Learned estimates of DFT results for known or invented materials.

We ran ML-r²SCAN on trigonal Y2In3N5 (P3m1, #156) and found that its elastic shear modulus is 58 GPa. We ran ML-r2SCAN+rVV10 on Se53S26La21 glass (remark: a learned potential made the glass) and found that its mass density is 4.80 g cm⁻³. We ran ML-r2SCAN with HSE06 band edges on Ni_{i} in monoclinic Cu2Ni2O5 (P2/c, #13) (remark: further charges may be stable) and found that its (0/+) donor level above the valence band is 1.34 eV. We ran ML-r2SCAN+rVV10 on triclinic Cs3K3Nb2Te2Se3S3 (P-1, #2) and found that its hole effective mass is 2.98 m_0.